ML-r2SCAN+rVV10 gives melt-quenched amorphous 56.1TiO2-41.8SiO2-2Al2O3 (mol%) (remark: a learned potential made the glass) a formation energy of -3.12 eV/atom. ML-r2SCAN+rVV10 gives melt-quenched amorphous As7Te60Se33 (remark: a learned potential made the glass) a formation energy of 0.10 eV/atom. ML-DFT-HSE06 gives AlAsSe [R-3m] an estimated band gap of 1.00 eV. ML-DFT-r2SCAN predicts that the (11-20) surface of ordered WSe0.5S1.5 [P63/mmc] has an ionization potential of 5.07 eV. ML-DFT-r2SCAN gives W and O on each other's sites in WO3 [R3m] (charge: 0) an energy to exchange two nearby atoms of 8.65 eV. ML-DFT-r2SCAN gives CaCu9Si2 [I41/amd] an estimated band gap of 0.00 eV. ML-DFT-HSE06 gives V_Te in HgTeS3 [P-1] (remark: further charges may be stable) a transition level above valence band (+1/0) of 0.72 eV. ML-DFT-r2SCAN predicts that the (10-14) surface of PbZr2 [P63/mmc] has a work function of 3.84 eV.